compound	method	remark	per-atom formation energy [eV per atom]
amorphous Sn0.78Ga0.12Si0.1Ox	ML-r2SCAN+rVV10	a learned potential made the glass	-1.86
amorphous Si-La (20 at.% La, balance Si, 1.387 g/cm3)	ML-r2SCAN+rVV10	a learned potential made the glass	-0.07
amorphous Zr39Ta29Ti19Si13 oxide	ML-r2SCAN+rVV10	a learned potential made the glass	-3.30
amorphous W97Sb3 oxide	ML-r2SCAN+rVV10	a learned potential made the glass	-2.19